{"formula": "InTl4Cl5", "sg": "I4", "xc": "ML-r2SCAN and r2SCAN+rVV10", "largest ωLO among the polar modes [cm^-1]": 186}